crystal, space group, case, functional, migration barrier Em [eV]
CdCl6Pb2, Pnnm, "interstitial Cd diffusion, ion charge: 1, path: the easiest", ML-r2SCAN+rVV10 on a learned potential's paths, 0.67
NiPtTe4, P2/m, "Pt migration by the interstitial mechanism, path: the easiest", ML-r2SCAN on a learned potential's paths, 1.12
Ge2LaMg3, C2/m, "Mg vacancy hopping, path: the easiest", ML-r2SCAN on a learned potential's paths, 0.61
Er2MgS4, Fd-3m, "interstitial S diffusion, path: the easiest", ML-r2SCAN on a learned potential's paths, 0.49